ML estimates for real and hypothetical materials

* Sr2ScHO3 (space group P4/nmm): ML-r2SCAN estimated band-gap energy 4.11 eV